Cu3Ga (Fm-3m) was studied in ML-r2SCAN, where its formation energy equals -0.08 eV/atom. As3Ge2Na3Sn (C2, monoclinic) was studied in ML-r²SCAN+rVV10, where its bulk modulus equals 31.6 GPa. amorphous Sc58Si22Ta20 oxide was studied in ML-HSE06 (remark: a learned potential made the glass), where its estimated gap with tail states equals 5.17 eV. Zn4P6Ir5Ru5 (C2/m) was studied in ML-PBEsol, where its phonon-limited resistivity at 300 K equals 52 μΩ cm. Within ML-HSE06, ClHf2O5Y (P2_1/c, monoclinic) is found to have an estimated band gap of 5.80 eV. Within ML-r2SCAN, Au10CaZn2(012) surface (Fmmm, orthorhombic) is found to have a work function of 4.59 eV. The (001) surface of MgNiAs2O7 (C2/m) (from the bulk band edges) was studied in ML-r²SCAN+U, where its ionization energy equals 7.96 eV. Within an ML model of a learned potential, Al-Si-Ti-Sr-O glass (cation ratio Al:Si:Ti:Sr = 36:34:16:14) is found to have a density of 2.97 g/cm³. Within ML-r²SCAN+U, CrO6PdTa(110) surface (P4_2nm, tetragonal) is found to have an ionization energy of 6.73 eV. Hf5N6 (C2/m, monoclinic) was studied in ML-PBEsol, where its phonon-limited resistivity at 300 K equals 24.3 μΩ cm. Within ML-r2SCAN, the (211) surface of Ti2AgBe2 (P4/mbm) is found to have a work function of 4.15 eV. Within ML-r²SCAN with HSE06's shift, germanium-selenium-sulfur glass (53 at.% Ge, 4 at.% Se and 43 at.% S) (remark: a learned potential made the glass; this method failed a lab check) is found to have an estimated Tauc gap of 0.79 eV. Co2FO8Se2Sr2 (R-3m, rhombohedral) was studied in ML-r²SCAN+U (remark: without LO-TO splitting), where its highest zone-center phonon frequency equals 848 cm-1. Within ML-r2SCAN, O7Sn2Ta2 (P2/c, monoclinic) is found to have a bulk modulus of 61 GPa. Nb2SbTa (P4/nmm, tetragonal) was studied in ML-r2SCAN, where its plasma frequency equals 3.25 eV. I4KTl(101) surface (Pnna, orthorhombic) (from the bulk band edges) was studied in ML-r²SCAN+rVV10, where its ionization energy equals 6.37 eV.